1. Sc3WRe5 (P63/mcm): ML-r2SCAN interband ε2 (2 eV) 30.6